Output of a DFT surrogate for materials that may not exist

Cu4ZrSe4 (space group R-3m)
functional: ML-r²SCAN+rVV10
vibrational Helmholtz free energy at 1000 K: -446 meV per atom

tetragonal U<sub>2</sub>K<sub>2</sub>SiO<sub>8</sub>F<sub>2</sub> (space group No. 141)
functional: ML-r2SCAN
vibrational Helmholtz free energy at 1000 K: -278 meV per atom

triclinic HgZn<sub>2</sub>MnEu<sub>2</sub>Sb<sub>3</sub>F<sub>3</sub> (space group No. 2)
functional: ML-r2SCAN
vibrational Helmholtz free energy at 1000 K: -472 meV per atom

tetragonal Co<sub>2</sub>CaGe<sub>2</sub> (space group No. 139)
functional: ML-r2SCAN
vibrational Helmholtz free energy at 1000 K: -349 meV per atom

cubic FeSr<sub>2</sub>H<sub>6</sub> (space group No. 225)
functional: ML-r2SCAN
vibrational Helmholtz free energy at 1000 K: -55 meV per atom

InGaTeO6 (space group P-4)
functional: ML-r2SCAN
vibrational Helmholtz free energy at 1000 K: -187 meV per atom

monoclinic Sn<sub>8</sub>Zn<sub>7</sub>NaAs<sub>7</sub>P<sub>8</sub> (space group No. 14)
functional: ML-r²SCAN+rVV10
vibrational Helmholtz free energy at 1000 K: -400 meV per atom

cubic Gd<sub>3</sub>I<sub>5</sub>O<sub>12</sub> (space group No. 217)
functional: ML-r2SCAN
vibrational Helmholtz free energy at 1000 K: -295 meV per atom

triclinic CrRuF<sub>6</sub> (space group No. 2)
functional: ML-r²SCAN+U
vibrational Helmholtz free energy at 1000 K: -236 meV per atom

monoclinic Al<sub>2</sub>K<sub>3</sub>F<sub>9</sub> (space group No. 6)
functional: ML-r2SCAN
vibrational Helmholtz free energy at 1000 K: -279 meV per atom

SrRuTaO6 (space group P312)
functional: ML-r2SCAN
vibrational Helmholtz free energy at 1000 K: -235 meV per atom

hexagonal AuScSi (space group No. 189)
functional: ML-r2SCAN
vibrational Helmholtz free energy at 1000 K: -373 meV per atom

trigonal CrRuBaO<sub>6</sub> (space group No. 149)
functional: ML-r2SCAN
vibrational Helmholtz free energy at 1000 K: -230 meV per atom

CaSn3S4 (space group Pm)
functional: ML-r2SCAN
vibrational Helmholtz free energy at 1000 K: -434 meV per atom

tetragonal Na<sub>2</sub>SrBaTe<sub>2</sub>F<sub>2</sub> (space group No. 99)
functional: ML-r2SCAN
vibrational Helmholtz free energy at 1000 K: -446 meV per atom

tetragonal U<sub>2</sub>Rb<sub>2</sub>SiO<sub>8</sub>F<sub>2</sub> (space group No. 141)
functional: ML-r2SCAN
vibrational Helmholtz free energy at 1000 K: -291 meV per atom

orthorhombic ZnMgNa<sub>2</sub>I<sub>2</sub>Br<sub>4</sub> (space group No. 74)
functional: ML-r²SCAN+rVV10
vibrational Helmholtz free energy at 1000 K: -512 meV per atom

Cs3VSeSO10 (space group P1)
functional: ML-r2SCAN
vibrational Helmholtz free energy at 1000 K: -281 meV per atom

monoclinic BiPO<sub>3</sub> (space group No. 14)
functional: ML-r²SCAN+rVV10
vibrational Helmholtz free energy at 1000 K: -231 meV per atom

monoclinic EuBaSiS<sub>4</sub> (space group No. 11)
functional: ML-r²SCAN+rVV10
vibrational Helmholtz free energy at 1000 K: -378 meV per atom

hexagonal Al<sub>9</sub>Co<sub>2</sub>Sr (space group No. 191)
functional: ML-r2SCAN
vibrational Helmholtz free energy at 1000 K: -292 meV per atom

orthorhombic HfBi<sub>3</sub>Cu<sub>2</sub>S<sub>8</sub> (space group No. 53)
functional: ML-r2SCAN
vibrational Helmholtz free energy at 1000 K: -415 meV per atom

Al2Te2S (space group Imm2)
functional: ML-r²SCAN+rVV10
vibrational Helmholtz free energy at 1000 K: -382 meV per atom

Sr3Sn3Bi2As2S12 (space group R-3m)
functional: ML-r²SCAN+rVV10
vibrational Helmholtz free energy at 1000 K: -431 meV per atom

orthorhombic CdRbBr<sub>3</sub> (space group No. 62)
functional: ML-r²SCAN+rVV10
vibrational Helmholtz free energy at 1000 K: -551 meV per atom

Ba5Sr3AlCu3Ni2 (space group P-42m)
functional: ML-r2SCAN
vibrational Helmholtz free energy at 1000 K: -557 meV per atom

monoclinic TaLuO<sub>4</sub> (space group No. 13)
functional: ML-r2SCAN
vibrational Helmholtz free energy at 1000 K: -223 meV per atom

monoclinic Pt<sub>36</sub>Co<sub>4</sub>Y<sub>15</sub>N<sub>2</sub> (space group No. 4)
functional: ML-r²SCAN+U
vibrational Helmholtz free energy at 1000 K: -459 meV per atom

monoclinic TiAgCsSeS<sub>2</sub> (space group No. 11)
functional: ML-r2SCAN
vibrational Helmholtz free energy at 1000 K: -445 meV per atom

triclinic Ag<sub>4</sub>SrSb<sub>2</sub> (space group No. 1)
functional: ML-r2SCAN
vibrational Helmholtz free energy at 1000 K: -560 meV per atom

monoclinic Ti<sub>2</sub>Hf<sub>2</sub>SiN<sub>6</sub>O (space group No. 7)
functional: ML-r2SCAN
vibrational Helmholtz free energy at 1000 K: -165 meV per atom

monoclinic RhBaTeO<sub>6</sub> (space group No. 5)
functional: ML-r²SCAN+U
vibrational Helmholtz free energy at 1000 K: -226 meV per atom